Estimated by a model fitted to DFT

Cu₂HgSiS₄ (010) covered by TbMg (100) by estimated r2SCAN+rVV10 (remark: this method failed a lab check: work of separation) -> interfacial work of separation 3.1 J/m²
C2/c Cu6Sn5(001) on Im-3m V(100) by estimated r2SCAN+rVV10 -> interfacial work of separation 3.4 J/m²
Ag₂BaS₂ (101̄1) covered by SrCuAs (101̄0) by estimated r2SCAN+rVV10 -> interfacial work of separation 1 J/m²
Zn (0001)/Y₂SiO₅ (001) interface by estimated r2SCAN+rVV10 (remark: this method failed a lab check: a work of adhesion's change between two substrates) -> interfacial work of separation 0.8 J/m²
NbIr₃ (100) covered by CrB₄ (101) by estimated r2SCAN+rVV10 -> interfacial work of separation 5.3 J/m²
TiRu (111) covered by bcc W (110) by estimated r2SCAN+rVV10 -> interfacial work of separation 5 J/m²
AlAs (110) covered by NbPd₃ (101) by estimated r2SCAN+rVV10 (remark: this method failed a lab check: work of separation) -> interfacial work of separation 2.7 J/m²
MoB (001) covered by Al (100) by estimated r2SCAN+rVV10 -> interfacial work of separation 3.3 J/m²